# ML estimates for real and hypothetical materials (not first-principles results)

intermetallic Ga12Cu7Rh (space group R-3m) by ML-DFT-r2SCAN -> ωp 5.71 eV
Cu3S2Te2 (space group C2/m) by ML-DFT-r2SCAN -> resistivity ρ at 300 K 68 μΩ·cm
niobium nitride Nb12N13 (space group P6_3/m) by ML-r2SCAN, quasi-harmonic to first order -> r²SCAN orientation-averaged coefficient of linear thermal expansion at 300 K 5.5 10⁻⁶/K
Cu3O14P4Zn (space group P1) by ML-r2SCAN+U -> valence-band hole effective mass 10.2 m₀
Hf2CrSi2 (space group P4/mbm) by ML-DFT-r2SCAN -> predicted energy band gap 0.00 eV
IrSbSe (space group Pca21), (110) surface by ML-r2SCAN+rVV10 -> E_surf 1.60 J/m^2
Si0.84Ti0.09Sr0.07Ox glass by ML-r2SCAN+rVV10 (remark: a learned potential made the glass) -> density ρ 2.48 g/cc
YAg (space group Cmcm), (111) surface by ML-r2SCAN+rVV10 -> E_surf 1.19 J/m^2